| compound | symmetry | system | theory | remark | result |
|---|---|---|---|---|---|
| AgZrWO6 | C2/c | - | ML-hybrid DFT (HSE06) | - | predicted band gap 1.71 eV |
| GaSb0.5As0.5/Al0.6875In0.3125As interface, coherently strained to (001)-oriented GaAs | - | - | ML-HSE06+SOC | this method failed a lab check | hole barrier from the first layer into the second 0.90 eV |
| CrGaMnV | F-43m | - | ML-DFT (r2SCAN) | - | shear modulus 100 GPa |
| Nb3Au–amorphous HfO2 interface, interfacial oxygen 7 nm⁻² | - | - | ML-DFT (r2SCAN) | a learned potential made the glass | unrelaxed work of separation 3.00 J/m² |
| BaCuO7P2 | P2_1/c | - | ML-hybrid DFT (HSE06) | - | electronic permittivity 2.80 |
| HgSe | F-43m | (1 1 0) surface plane | ML-r²SCAN+rVV10 | - | surface energy 0.31 J/m² |
| B2MgO4 | I-42d | - | ML-r²SCAN and HSE06 | - | electronic permittivity 2.77 |
| film of cubic RbF(100) on rhombohedral InSe(0001) | - | - | ML-r²SCAN+rVV10 | this method failed a lab check | work of separation 0.20 J/m² |